Surrogate-model predictions

ZrO2, -6 state of vacancy-mediated Mg_Zr (V_Zr partner), tetragonal
functional: ML-estimated r2SCAN
rate-limiting migration barrier: 2.63 eV

Si (Fd-3m), 0 state of Si-site W with an adjacent Si vacancy, diamond-cubic
functional: ML-predicted r2SCAN
diffusion barrier: 2.28 eV

Al2O3 (C2/m), migration of interstitial I, θ-phase, charge +3
functional: ML-estimated r2SCAN
migration barrier: 1.39 eV

monoclinic HfO2, Co_i defect in the first coordination shell of Nb occupying one Hf site
functional: surrogate HSE06
complex binding energy for total charge +3: -0.43 eV

wurtzite GaN (P63mc), nearest-neighbor pair of Si replacing a N atom and substitutional Mg on the Ga sublattice
functional: ML-estimated HSE06
binding energy (Fermi level at the conduction band's bottom): -0.87 eV

3C-SiC, Pt on the C sublattice directly beside Bi at a site normally held by C
functional: ML-estimated HSE06
remark: shallow levels aren't counted
transition level above valence band (+2/+1): 0.91 eV

cubic BN, O on the N site next to interstitial Li
functional: surrogate HSE06
remark: shallow levels aren't counted
position of the +2/+1 level above the VBM: 3.62 eV

wurtzite AlN (P63mc), nearest-neighbour pair of As occupying one N site and one Ta atom in place of a host Al atom
functional: ML-HSE06
remark: shallow levels aren't counted
E(0/-1) − E_VBM: 5.32 eV

Ni (Fm-3m), Ni-site Ru with an adjacent Ni vacancy, fcc
functional: ML-predicted r2SCAN
migration barrier: 1.4 eV

crystalline InGaZnO4, with Ga and Zn ordered in rows, empty Zn lattice site adjacent to the Ge-on-Zn substitution
functional: estimated HSE06
charge-neutral pair binding energy: 5.34 eV

β-Si3N4, nearest-neighbour configuration of the Sr_Si substitutional defect and substitutional Al on the Si site
functional: estimated HSE06
remark: shallow levels aren't counted
ε(+1/0) referenced to the valence band edge: 0.63 eV

zinc-blende ZnSe, Co_i-Se_i pair
functional: surrogate HSE06
fixed-charge binding energy (q = +2): 0.39 eV